Properties predicted by machine learning for known or invented materials

crystal; space group; case; functional; remark; result
InAs₀.₅₆₂₅P₀.₄₃₇₅–In₀.₈₁₂₅Ga₀.₁₈₇₅As heterointerface (substrate: InP(110)); -; -; ML-HSE06 + spin-orbit coupling; this method failed a lab check; valence-band edge of InAs₀.₅₆₂₅P₀.₄₃₇₅ above that of In₀.₈₁₂₅Ga₀.₁₈₇₅As -0.18 eV
Nb₂(Ta₂O₄)(HAsO₃)₂·4H₂O; P1̄, triclinic; -; ML-r²SCAN; -; ΔE_f -1.71 eV/atom
SrLaBi; I4/mmm, tetragonal; -; ML-r²SCAN+rVV10; -; B_0 38.1 GPa
Hf₆SnO₁₃; P1̄, triclinic; (010) slab; ML-r²SCAN+rVV10; -; ionisation energy 5.64 eV
ordered SnSe₀.₈S₀.₂; I4/mmm, tetragonal; -; ML-r²SCAN; -; ħω_p (r²SCAN) 1.22 eV
crystalline TaWN₂ on an Al₂O₃ substrate; -; -; ML-r²SCAN; "a learned potential made the glass; this method failed a lab check"; eWF 4.83 eV
BaAg₂GaAl; P6₃mc, hexagonal; -; ML-r²SCAN; -; bare plasma frequency ω_pl 4.47 eV
Ga₂AlN₃; Imm2, orthorhombic; Mg_{Al}; ML-DD-RSH-CAM; further charges may be stable; trap level E_t − E_v (-/0) 0.93 eV